a-Nb–Ge–As–Se (6 at.% Nb, 4 at.% Ge, 67 at.% As and 23 at.% Se)
functional: ML-r²SCAN+rVV10
remark: a learned potential made the glass
energy of formation ΔEf: 0.0 eV atom⁻¹

a-LaBOx (La:B = 59:41)
functional: ML-r²SCAN+rVV10
remark: a learned potential made the glass
energy of formation ΔEf: -3.4 eV atom⁻¹

a-ZrSiAlOx (Zr:Si:Al = 77:15:8)
functional: ML-r²SCAN+rVV10
remark: a learned potential made the glass
energy of formation ΔEf: -3.5 eV atom⁻¹

amorphous Te58Pb42 oxide
functional: ML-r²SCAN+rVV10
remark: a learned potential made the glass
energy of formation ΔEf: -1.2 eV atom⁻¹

amorphous As5S41Se54
functional: ML-r²SCAN+rVV10
remark: a learned potential made the glass
energy of formation ΔEf: 0.1 eV atom⁻¹

a-Sb–Se (18 at.% Sb and 82 at.% Se)
functional: ML-r²SCAN+rVV10
remark: a learned potential made the glass
energy of formation ΔEf: 0.0 eV atom⁻¹

amorphous Fe–Ni–P alloy (54 at.% Fe, 23 at.% Ni and 23 at.% P)
functional: ML-r2SCAN meta-GGA
remark: a learned potential made the glass
energy of formation ΔEf: -0.2 eV atom⁻¹

a-Si–Te–Se (12 at.% Si, 38 at.% Te and 50 at.% Se)
functional: ML-r²SCAN+rVV10
remark: a learned potential made the glass
energy of formation ΔEf: -0.1 eV atom⁻¹

a-Zr0.32Hf0.27Al0.22Ti0.19Ox
functional: ML-r²SCAN+rVV10
remark: a learned potential made the glass
energy of formation ΔEf: -3.5 eV atom⁻¹

a-Sn0.52Al0.48Ox
functional: ML-r²SCAN+rVV10
remark: a learned potential made the glass
energy of formation ΔEf: -2.4 eV atom⁻¹

amorphous Hf70Y18W12 oxide
functional: ML-r²SCAN+rVV10
remark: a learned potential made the glass
energy of formation ΔEf: -3.5 eV atom⁻¹

amorphous N49Si46B5 at 2.429 g/cm³
functional: ML-r²SCAN+rVV10
remark: a learned potential made the glass
energy of formation ΔEf: -0.8 eV atom⁻¹

amorphous silicon strontium oxynitride (Si0.9Sr0.1O0.47N0.954)
functional: ML-r²SCAN+rVV10
remark: a learned potential made the glass
energy of formation ΔEf: -1.7 eV atom⁻¹

a-Y0.64P0.22Si0.14Ox
functional: ML-r²SCAN+rVV10
remark: a learned potential made the glass
energy of formation ΔEf: -3.5 eV atom⁻¹

a-As–P (61 at.% As and 39 at.% P)
functional: ML-r²SCAN+rVV10
remark: a learned potential made the glass
energy of formation ΔEf: 0.1 eV atom⁻¹

a-Sr–As–Te (31 at.% Sr, 18 at.% As and 51 at.% Te)
functional: ML-r²SCAN+rVV10
remark: a learned potential made the glass
energy of formation ΔEf: -0.8 eV atom⁻¹

a-Sc0.68Si0.22Ge0.1Ox
functional: ML-r²SCAN+rVV10
remark: a learned potential made the glass
energy of formation ΔEf: -3.4 eV atom⁻¹

a-SiTiOx (Si:Ti = 71:29)
functional: ML-r²SCAN+rVV10
remark: a learned potential made the glass
energy of formation ΔEf: -3.0 eV atom⁻¹

a-Mg0.52Al0.42Si0.06Ox
functional: ML-r²SCAN+rVV10
remark: a learned potential made the glass
energy of formation ΔEf: -3.1 eV atom⁻¹

a-Nb0.5Hf0.36Ti0.14Ox
functional: ML-r²SCAN+rVV10
remark: a learned potential made the glass
energy of formation ΔEf: -3.2 eV atom⁻¹

a-HfBaTaOx (Hf:Ba:Ta = 78:17:5)
functional: ML-r²SCAN+rVV10
remark: a learned potential made the glass
energy of formation ΔEf: -3.7 eV atom⁻¹

amorphous hafnium gallium oxynitride (Hf0.75Ga0.25O0.75N0.75)
functional: ML-r²SCAN+rVV10
remark: a learned potential made the glass
energy of formation ΔEf: -2.4 eV atom⁻¹

amorphous As12In8Y4Te76
functional: ML-r²SCAN+rVV10
remark: a learned potential made the glass
energy of formation ΔEf: -0.1 eV atom⁻¹

amorphous titanium oxynitride (TiO0.598N0.935)
functional: ML-r²SCAN+rVV10
remark: a learned potential made the glass
energy of formation ΔEf: -2.1 eV atom⁻¹